# Machine-learning estimates for possibly hypothetical materials (not calculations)

* In0.375Ga0.625As/Al0.9375Ga0.0625As interface, coherently strained to (110)-oriented Al0.75Ga0.25As: ML-HSE06+SOC (remark: this method failed a lab check) electron barrier from the first layer into the second 0.41 eV
* single-layer MoSSe (S side down)/NbS2: ML-r2SCAN+rVV10 unrelaxed work of separation 0.34 J/m²
* PbZr0.25Sn0.75O3/La0.5Bi0.5ScO3 interface, coherently strained to (001)-oriented SrTiO3: an ML model of a dielectric-dependent hybrid+SOC (remark: this method failed a lab check) hole barrier from the first layer into the second -0.22 eV
* amorphous S-As-Ga (18 at.% As and 8 at.% Ga, balance S): ML-r2SCAN+D3 (remark: a learned potential made the glass) formation energy -0.09 eV/atom
* Ra7Al6HfO18 in No. 148: ML-DFT-r2SCAN electronic permittivity by r2SCAN 3.34
* Li2SrS2 in P-3m1: ML-r2SCAN+rVV10 estimated band gap 3.60 eV
* ScV2O4 in No. 227: ML-DFT-r2SCAN formation energy -2.95 eV per atom
* ScGe(010) [Cmcm]/TaP(101) [I4_1md] stack, lattice match 4: ML-r2SCAN+rVV10 (remark: this method failed a lab check) work of separation 2.56 J/m²
* RhTaS4 in No. 109: ML-DFT-r2SCAN mean lattice thermal conductivity with one isotope of each element at 300 K by the Boltzmann equation in r2SCAN 11.7 W/(m K)
* K2Nb6Sn3S6 (10-10) surface in No. 189: ML-DFT-r2SCAN adsorption energy of H by r2SCAN -0.87 eV
* Pd2B deposited on GaAs(110): ML-DFT-r2SCAN interface energy 0.58 J/m²
* (Ag,Zr)O_x-inserted amorphous SiO2/HfO2 (inserted cations: 75% Ag, 25% Zr): ML-DFT-r2SCAN (remark: a learned potential made the glass; this method failed a lab check; the HfO2 is largely crystalline) threshold shift -0.843 V
* diiron silicide (Fe2Si) in No. 58, neutral vacant silicon site, Si-rich growth conditions: ML-DFT-r2SCAN formation energy 2.01 eV
* KMnP4O12 in No. 12, hydrogen interstitial: ML-DD-RSH-CAM (remark: further charges may be stable) transition level above valence band (+1/0) 4.13 eV
* HfSiO4 covered by crystalline Hf3MoC4, with 4.5 interfacial O atoms per nm²: ML-DFT-r2SCAN (remark: a learned potential made the glass) unrelaxed work of separation 2.27 J/m²
* Bi2InSe4 in No. 166: ML-optB88-vdW formation energy -0.37 eV per atom
* Ge4As3 (0001) surface in No. 166: ML-DFT-r2SCAN work function 4.80 eV
* single-layer PtS2/AuIn2(111): ML-r2SCAN+rVV10 unrelaxed work of separation 0.61 J/m²
* Ca2LaOs3Hg3B6 (103) surface in No. 22: ML-DFT-r2SCAN work function 3.89 eV
* Hf3Rh5 on AlN(0001): ML-DFT-r2SCAN interface energy 2.29 J/m²
* Zn2GaAl3 in P-3m1: ML-DFT-r2SCAN plasma frequency 9.91 eV
* CoTaS4 in No. 109: ML-r2SCAN+U shear modulus 42.0 GPa
* stannous fluoride (SnF2) in No. 136, (101) surface plane, from the bulk band edges: ML-r2SCAN+U ionization energy 5.68 eV
* InNbO4(010) [P2/c]/InGaO3(11-20) [P6_3/mmc] interface: ML-r2SCAN+rVV10 with HSE06 band edges valence offset (film less substrate) -0.37 eV
* PbZr0.75Sn0.25O3/Ba0.5Sr0.5HfO3 interface, coherently strained to (001)-oriented PbHf0.75Sn0.25O3: an ML model of a dielectric-dependent hybrid+SOC (remark: this method failed a lab check) electron barrier from the first layer into the second 1.40 eV
* TmSI in No. 129: ML-r2SCAN+rVV10 hole mass 0.74 m_e
* CsBaF3 in No. 82: ML-DFT-HSE06 formation energy -3.43 eV per atom
* In0.75Al0.1875Ga0.0625P/InP on GaAs(110): ML-HSE06+SOC (remark: this method failed a lab check) electron barrier from the first layer into the second -0.26 eV
* β-Al1.25Ga0.75O3/β-Al0.5Ga1.5O3 interface, coherently strained to (010)-oriented β-Al0.25Ga1.75O3: an ML model of a dielectric-dependent hybrid+SOC (remark: this method failed a lab check) electron barrier from the first layer into the second -0.83 eV
* ZrIr3 on GaN(000-1): ML-r2SCAN with HSE06 band edges (remark: this method failed a lab check) electron barrier 1.42 eV
* In(101) on MgCO3(10−14) (calcite structure): ML-r2SCAN+rVV10 (remark: this method failed a lab check) work of separation 0.32 J/m²
* crystalline WTiN2 on amorphous HfO2: ML-DFT-r2SCAN (remark: a learned potential made the glass) unrelaxed work of separation 2.36 J/m²